Predictions of a model fitted to DFT for materials that may not exist

[ML-r²SCAN+rVV10] RbSrPaSe4 (space group Imm2, #44): electron effective mass = 8 m₀
[ML-r²SCAN] Ba2TiO4 (space group P6222): electron effective mass = 1.3 m₀
[ML-r²SCAN] RaO2 (space group C2/c, #15): electron effective mass = 0.6 m₀
[ML-r²SCAN+U] Ta3O5 (space group Cmc2_1, #36): electron effective mass = 2.2 m₀
[ML-r²SCAN] Mg3CdO4 (space group Pm-3m, #221): electron effective mass = 0.3 m₀
[ML-HSE06 with spin-orbit coupling where it matters, over all directions] Ca3Si2As4 (space group R-3, #148): electron effective mass = 0.5 m₀
[ML-HSE06 with spin-orbit coupling where it matters, over all directions] NaBi5Nb4O18 (space group Cm, #8): electron effective mass = 1.3 m₀
[ML-r²SCAN] dehydrated K-natrolite (K2Al2Si3O10): electron effective mass = 0.5 m₀